compound & space group & theory & first (lowest) plasmon energy [eV] \\
\hline
Si4TeSb3 & Pm-3m & ML-r2SCAN+rVV10 & 16.7 \\
YIr2In5 & Cmmm & ML-r²SCAN & 12.8 \\
LaSmCrGe3C2 & P63/mmc & ML-r²SCAN & 15.6 \\
SrMgPd5P2 & P4/mmm & ML-r²SCAN & 13.7 \\